Machine-learning estimates, not calculations

ML-r²SCAN+rVV10 gives β-Co(111) deposited on copper diselenide (101) a work of separation of 2.44 J m-2. ML-r²SCAN+rVV10 gives tantalum digermanide (10-11) deposited on iron platinum (100) a work of separation of 3.87 J m-2. ML-r²SCAN+rVV10 predicts that vanadium(110) deposited on magnesium chloride (0001) (remark: this method failed a lab check: work of separation) has a work of separation of 0.2 J m-2. ML-r²SCAN+rVV10 gives Sr4As2O(001) deposited on rhodium trifluoride (10-14) a work of separation of 3.12 J m-2.